Machine-learning estimates, not calculations

formula	theory	remark	result
Ta2C(01-11)/ZrSe3(001)	ML-r2SCAN+rVV10	this method failed a lab check: work of separation	work of interfacial separation 1.7 J/m2
Fm-3m NdSe(100) on I41/amd WB(112)	ML-r2SCAN+rVV10	-	work of interfacial separation 2.3 J/m2
Pd3Sn(111)/La2Pd2O5(100)	ML-r2SCAN+rVV10	this method failed a lab check: work of separation	work of interfacial separation 1.1 J/m2
Fm-3m LaSe(100) on P4132 Ta3Al2C(100)	ML-r2SCAN+rVV10	-	work of interfacial separation 1.9 J/m2
Ti-ended Mn5Si3-type Ti5Si3(10−11) with an Ir(001) overlayer	ML-r2SCAN+rVV10	this method has passed no lab check, and failed one on pairs that react	work of separation (WoS) 6 J/m2
Co2Si(100)/AuSn(10-11)	ML-r2SCAN+rVV10	-	work of interfacial separation 3 J/m2
Cccm SrGa2Te4(010) on Fm-3m Rb2PtCl6(111)	ML-r2SCAN+rVV10	-	work of interfacial separation 0.4 J/m2
SrGa4(101)/CsH(100)	ML-r2SCAN+rVV10	this method failed a lab check: work of separation	work of interfacial separation 0.8 J/m2
LaCu2(10-11)/WP2(010)	ML-r2SCAN+rVV10	-	work of interfacial separation 2.2 J/m2
TaIrTe4(001)/PaN(100)	ML-r2SCAN+rVV10	-	work of interfacial separation 1.3 J/m2
PdHg(101)/TiN(100)	ML-r2SCAN+rVV10	-	work of interfacial separation 1.5 J/m2
Im-3m Fe(110) on P6/mmm TaB2(10-12)	ML-r2SCAN+rVV10	-	work of interfacial separation 4 J/m2
SrTl(110)/Co2Si(001)	ML-r2SCAN+rVV10	-	work of interfacial separation 2.2 J/m2
MoB(001)/TiAl3(001)	ML-r2SCAN+rVV10	-	work of interfacial separation 4.3 J/m2
Fm-3m TiN(100) on R-3m KPrS2(0001)	ML-r2SCAN+rVV10	this method failed a lab check: work of separation	work of interfacial separation 0.3 J/m2
fluorite-type CeO2(111) with a Nb(110) overlayer	ML-r2SCAN+rVV10	this method failed a lab check: a work of adhesion's change between two substrates	work of separation (WoS) 3 J/m2
P4/mmm Ba2Nb5O9(001) on Pm-3m PrB6(111)	ML-r2SCAN+rVV10	-	work of interfacial separation 1.1 J/m2
Ba2Nb5O9(001)/InGaP2(100) [zincblende (110)]	ML-r2SCAN+rVV10	this method failed a lab check: work of separation	work of interfacial separation 0.9 J/m2
Pd2Si(10-10)/AlInN2(110) [wurtzite (10-10)]	ML-r2SCAN+rVV10	this method failed a lab check: work of separation	work of interfacial separation 2.3 J/m2
CoSn2(110)/Pb(100)	ML-r2SCAN+rVV10	-	work of interfacial separation 1.2 J/m2
hexagonal GaN(10-10)/KI(100)	ML-r2SCAN+rVV10	-	work of interfacial separation 0.7 J/m2
fcc Co(100)/SrTl(110)	ML-r2SCAN+rVV10	-	work of interfacial separation 2.1 J/m2
Nb2AlC(0001)/BaAu2P4(001)	ML-r2SCAN+rVV10	this method failed a lab check: work of separation	work of interfacial separation 3.9 J/m2
CaBr2(110)/La4Ti3O12(0001)	ML-r2SCAN+rVV10	-	work of interfacial separation 0.3 J/m2